Machine-learning estimates, not calculations

{"formula": "Pb(100)/InTe(100) stack", "xc": "ML-predicted r2SCAN+rVV10", "W_sep [J/m^2]": 0.64}
{"formula": "NbPd₃(112)/hexagonal La(0001) stack", "xc": "ML-predicted r2SCAN+rVV10", "W_sep [J/m^2]": 3.03}
{"formula": "PtSi(101)/TlInTe₂(100) stack", "xc": "ML-predicted r2SCAN+rVV10", "remark": "this method failed a lab check: work of separation", "W_sep [J/m^2]": 0.85}
{"formula": "Ba₂ZnBi₂(010)/ZnSiO₃(110) stack", "xc": "ML-predicted r2SCAN+rVV10", "W_sep [J/m^2]": 0.81}